Surrogate-model predictions

{"formula": "MgO", "sg": "Fm-3m", "case": "C on Mg's site next to Mg on O's site", "xc": "estimated HSE06 hybrid DFT", "E_bind (C_Mg[-] + Mg_O[2-] ⇌ (C_Mg–Mg_O)[3-], energy cost of separating the pair) [eV]": 4.16}
{"formula": "bixbyite In2O3", "sg": "Ia-3, #206", "case": "germanium–nitrogen defect pair (Ge_In–N_i)", "xc": "ML-predicted HSE06 hybrid DFT", "E_bind (Ge_In[+] + N_i[2+] ⇌ (Ge_In–N_i)[3+], energy cost of separating the pair) [eV]": -0.26}
{"formula": "InP", "case": "magnesium–tellurium defect pair (Mg_In–Te_P)", "xc": "estimated HSE06 hybrid DFT", "E_bind (Mg_In[-] + Te_P[+] ⇌ (Mg_In–Te_P)[0], energy cost of separating the pair) [eV]": 0.52}
{"formula": "monoclinic ZrO2", "case": "nitrogen–tin defect pair (N_O–Sn_Zr)", "xc": "ML-estimated HSE06 hybrid DFT", "E_bind (neutral pair from neutral constituents, energy cost of separating the pair) [eV]": 0.37}
{"formula": "4H-SiC", "sg": "P63mc", "case": "Te on C's site next to a vacancy of Si", "xc": "ML-estimated HSE06 hybrid DFT", "E_bind (Te_C[0] + v_Si[2-] ⇌ (Te_C–v_Si)[2-], energy cost of separating the pair) [eV]": 5.78}
{"formula": "GaAs", "case": "iodine–potassium defect pair (I_As–K_i)", "xc": "surrogate HSE06 hybrid DFT", "E_bind (Fermi energy at the valence band edge, energy cost of separating the pair) [eV]": -0.59}
{"formula": "Ge", "case": "gallium–zinc defect pair (Ga_Ge–Zn_Ge)", "xc": "ML-predicted HSE06 hybrid DFT", "E_bind (Ga_Ge[-] + Zn_Ge[2-] + 2 h⁺ ⇌ (Ga_Ge–Zn_Ge)[-], energy cost of separating the pair) [eV]": -0.11}
{"formula": "theta-Al2O3", "case": "nitrogen–tin defect pair (N_O–Sn_Al)", "xc": "ML-predicted HSE06 hybrid DFT", "E_bind (N_O[-] + Sn_Al[-] ⇌ (N_O–Sn_Al)[2-], energy cost of separating the pair) [eV]": -0.31}
{"formula": "AlN", "case": "zirconium–potassium defect pair (Zr_Al–K_i)", "xc": "ML-estimated HSE06 hybrid DFT", "E_bind (Zr_Al[0] + K_i[+] ⇌ (Zr_Al–K_i)[+], energy cost of separating the pair) [eV]": 0.38}
{"formula": "α-quartz SiO2", "case": "hafnium–carbon defect pair (Hf_Si–C_i)", "xc": "ML-estimated HSE06 hybrid DFT", "E_bind (Hf_Si[0] + C_i[+] ⇌ (Hf_Si–C_i)[+], energy cost of separating the pair) [eV]": 0.47}
{"formula": "diamond cubic Si", "sg": "Fd-3m", "case": "Bi on Si's site next to interstitial Fe", "xc": "estimated HSE06 hybrid DFT", "E_bind (Bi_Si[+] + Fe_i[0] ⇌ (Bi_Si–Fe_i)[+], energy cost of separating the pair) [eV]": 0.03}
{"formula": "rutile SnO2", "sg": "P42/mnm", "case": "Ba on Sn's site next to Nb on Sn's site", "xc": "ML-estimated HSE06 hybrid DFT", "E_bind (Ba_Sn[+] + Nb_Sn[+] ⇌ (Ba_Sn–Nb_Sn)[2+], energy cost of separating the pair) [eV]": 0.35}
{"formula": "zinc-blende SiGe", "case": "zinc–hydrogen defect pair (Zn_Ge–H_i), an ordered alloy", "xc": "ML-estimated HSE06 hybrid DFT", "E_bind (neutral pair from neutral constituents, energy cost of separating the pair) [eV]": 2.01}
{"formula": "HfSiO4", "sg": "I41/amd", "case": "Mo on Si's site next to Sn on Si's site", "xc": "ML-estimated HSE06 hybrid DFT", "E_bind (Fermi energy at mid-gap, energy cost of separating the pair) [eV]": 0.01}
{"formula": "zinc-blende ZnS", "case": "selenium–hydrogen defect pair (Se_S–H_i)", "xc": "ML-estimated HSE06 hybrid DFT", "E_bind (neutral pair from neutral constituents, energy cost of separating the pair) [eV]": 0.12}
{"formula": "cubic diamond (C)", "case": "indium–oxygen defect pair (In_C–O_C)", "xc": "surrogate HSE06 hybrid DFT", "E_bind (In_C[0] + O_C[+] ⇌ (In_C–O_C)[+], energy cost of separating the pair) [eV]": 5}
{"formula": "GaP", "case": "sodium–antimony defect pair (Na_Ga–Sb_Ga)", "xc": "ML-HSE06 hybrid DFT", "E_bind (Na_Ga[-] + Sb_Ga[2+] ⇌ (Na_Ga–Sb_Ga)[+], energy cost of separating the pair) [eV]": 0.91}
{"formula": "ZnTe", "sg": "F-43m", "case": "Al on Zn's site next to a vacancy of Te", "xc": "ML-HSE06 hybrid DFT", "E_bind (Al_Zn[+] + v_Te[2+] ⇌ (Al_Zn–v_Te)[3+], energy cost of separating the pair) [eV]": -0.73}
{"formula": "β-Si3N4", "case": "tin–vacancy defect pair (Sn_Si–v_N)", "xc": "estimated HSE06 hybrid DFT", "E_bind (Sn_Si[2-] + v_N[-] ⇌ (Sn_Si–v_N)[3-], energy cost of separating the pair) [eV]": 1.64}
{"formula": "GaN", "case": "barium–selenium defect pair (Ba_Ga–Se_N)", "xc": "ML-HSE06 hybrid DFT", "E_bind (neutral pair from neutral constituents, energy cost of separating the pair) [eV]": 2.73}
{"formula": "molybdenite (MoS2)", "sg": "P63/mmc, #194", "case": "silicon–vacancy defect pair (Si_Mo–v_Mo)", "xc": "surrogate HSE06 hybrid DFT", "E_bind (neutral pair from neutral constituents, energy cost of separating the pair) [eV]": 1.18}
{"formula": "rhombohedral LaAlO3", "case": "scandium–silicon defect pair (Sc_La–Si_Al)", "xc": "ML-HSE06 hybrid DFT", "E_bind (Sc_La[0] + Si_Al[+] ⇌ (Sc_La–Si_Al)[+], energy cost of separating the pair) [eV]": 0.07}
{"formula": "C-type Sc2O3", "case": "tin–zinc defect pair (Sn_Sc–Zn_Sc)", "xc": "ML-estimated HSE06 hybrid DFT", "E_bind (neutral pair from neutral constituents, energy cost of separating the pair) [eV]": 4.23}
{"formula": "cuprite Cu2O", "case": "sodium–tantalum defect pair (Na_Cu–Ta_Cu)", "xc": "estimated HSE06 hybrid DFT", "E_bind (Na_Cu[0] + Ta_Cu[+] ⇌ (Na_Cu–Ta_Cu)[+], energy cost of separating the pair) [eV]": 0.23}
{"formula": "rutile TiO2", "sg": "P42/mnm, #136", "case": "chlorine–magnesium defect pair (Cl_O–Mg_Ti)", "xc": "surrogate HSE06 hybrid DFT", "E_bind (neutral pair from neutral constituents, energy cost of separating the pair) [eV]": 3.22}
{"formula": "ZnO", "case": "lithium–nitrogen defect pair (Li_Zn–N_i)", "xc": "surrogate HSE06 hybrid DFT", "E_bind (Li_Zn[-] + N_i[0] ⇌ (Li_Zn–N_i)[-], energy cost of separating the pair) [eV]": 0.54}
{"formula": "GaSb", "case": "tantalum–titanium defect pair (Ta_Ga–Ti_Ga)", "xc": "ML-HSE06 hybrid DFT", "E_bind (Fermi energy at mid-gap, energy cost of separating the pair) [eV]": 0.07}
{"formula": "beta-Ga2O3", "case": "carbon–gallium defect pair (C_i–Ga_i)", "xc": "estimated HSE06 hybrid DFT", "E_bind (C_i[+] + Ga_i[3+] ⇌ (C_i–Ga_i)[4+], energy cost of separating the pair) [eV]": -0.85}
{"formula": "InGaZnO4", "sg": "P2/m", "case": "Al on In's site next to a vacancy of O, an ordered alloy", "xc": "ML-HSE06 hybrid DFT", "E_bind (neutral pair from neutral constituents, energy cost of separating the pair) [eV]": -0.18}
{"formula": "alpha-quartz GeO2", "sg": "P3121", "case": "Hf on Ge's site next to Ti on Ge's site", "xc": "ML-HSE06 hybrid DFT", "E_bind (Hf_Ge[0] + Ti_Ge[0] ⇌ (Hf_Ge–Ti_Ge)[0], energy cost of separating the pair) [eV]": 0.05}
{"formula": "HfZrO4", "sg": "Pc, #7", "case": "calcium–gallium defect pair (Ca_Zr–Ga_Zr), an ordered alloy", "xc": "ML-predicted HSE06 hybrid DFT", "E_bind (Ca_Zr[0] + Ga_Zr[-] ⇌ (Ca_Zr–Ga_Zr)[-], energy cost of separating the pair) [eV]": 0.85}
{"formula": "HfO2", "sg": "Pca21, #29", "case": "lanthanum–manganese defect pair (La_Hf–Mn_i)", "xc": "ML-HSE06 hybrid DFT", "E_bind (La_Hf[-] + Mn_i[2-] ⇌ (La_Hf–Mn_i)[3-], energy cost of separating the pair) [eV]": 0.1}